Estimated by a model fitted to DFT

Compound, Functional, Remark, Work of separation W_sep [J/m²]
hexagonal Ti(10-10) deposited on rhombohedral Bi2Te2S(0001), ML-r2SCAN+rVV10, this method failed a lab check: work of separation, 2.53
cubic ScAl3(110) deposited on tetragonal V3S(110), ML-r2SCAN+rVV10, -, 2.52
Pt3Sn(111)–WO2(111) interface, ML-r2SCAN+rVV10, "this method has passed no lab check, and failed one on pairs that react", 1.83
tetragonal MgGeP2(101) deposited on tetragonal AgAlS2(101), ML-r2SCAN+rVV10, -, 1.21
P63/mcm Ti5Si3(10-10) on Cmcm Gd3NbO7(010), ML-r2SCAN+rVV10, this method failed a lab check: work of separation, 1.61
cubic Pt(110) deposited on cubic Na2S(110), ML-r2SCAN+rVV10, this method failed a lab check: work of separation, 1.59
Pa-3 PdAs2(100) on F-43m AlSb(110), ML-r2SCAN+rVV10, this method failed a lab check: work of separation, 1.08
tetragonal Ta5Si3(211) deposited on cubic TbZn(110), ML-r2SCAN+rVV10, -, 3.02
cubic Au(100) deposited on orthorhombic Sb2Se3(101), ML-r2SCAN+rVV10, this method failed a lab check: work of separation, 0.87
tetragonal Pd4S(100) deposited on hexagonal Nb2GaC(0001), ML-r2SCAN+rVV10, -, 4.9
cubic ScS(100) deposited on trigonal Er2O2Se(01-11), ML-r2SCAN+rVV10, this method failed a lab check: work of separation, 1.32
P6/mmm ThIr5(0001) on P63/mmc Ru(10-11), ML-r2SCAN+rVV10, -, 5.77
tetragonal V3S(110) deposited on tetragonal MoSi2(110), ML-r2SCAN+rVV10, -, 3.67
P63/mmc NiSb(10-11) on P42/ncm AuBr(001), ML-r2SCAN+rVV10, this method failed a lab check: work of separation, 0.69
cubic Ir(110) deposited on orthorhombic BaMgF4(010), ML-r2SCAN+rVV10, this method failed a lab check: work of separation, 0.58
monoclinic NdNbO4(22-1) deposited on orthorhombic Cu2HgSiSe4(010), ML-r2SCAN+rVV10, -, 0.78
Pm-3m TbZn(100) on Pm-3m CoGa(110), ML-r2SCAN+rVV10, -, 3.06
cubic NdCd(111) deposited on orthorhombic BaCO3(100), ML-r2SCAN+rVV10, this method failed a lab check: work of separation, 1.1
hexagonal NiSb(10-10) deposited on cubic HfO2(111), ML-r2SCAN+rVV10, this method failed a lab check: work of separation, 0.37
Pm-3n W(100) on I222 Ag2BaSnSe4(001), ML-r2SCAN+rVV10, this method failed a lab check: work of separation, 2.53
Cmce Ga(100) on P63/mmc Sr(0001), ML-r2SCAN+rVV10, -, 2.12
cubic HfN(100) deposited on orthorhombic ZrSi2(010), ML-r2SCAN+rVV10, -, 2.66
Pd(111)–TiSi(210) interface, ML-r2SCAN+rVV10, "this method has passed no lab check, and failed one on pairs that react", 4.13
cubic TbZn(100) deposited on orthorhombic K2Se3(010), ML-r2SCAN+rVV10, this method failed a lab check: work of separation, 2.93
Pm-3m PrMg(100) on Ibam V6Si5(010), ML-r2SCAN+rVV10, -, 2.96
cubic BeSe(110) deposited on tetragonal CuInTe2(110), ML-r2SCAN+rVV10, -, 0.21
hexagonal Ti2AlC(0001) deposited on hexagonal Na3Sb(10-10), ML-r2SCAN+rVV10, this method failed a lab check: work of separation, 1.3
Mg(0001) on HfO2(111) (baddeleyite structure), ML-r2SCAN+rVV10, this method failed a lab check: a work of adhesion's change between two substrates, 0.84
cubic Nb3Sn(110) deposited on cubic AlSb(110), ML-r2SCAN+rVV10, this method failed a lab check: work of separation, 3.15
cubic ZrIr3(100) deposited on tetragonal MoO2(100), ML-r2SCAN+rVV10, -, 2.65
hexagonal TiSe(10-10) deposited on cubic ZnAl2S4(110), ML-r2SCAN+rVV10, this method failed a lab check: work of separation, 0.91
monoclinic As2Te3(001) deposited on cubic SrMnO3(100), ML-r2SCAN+rVV10, -, 0.95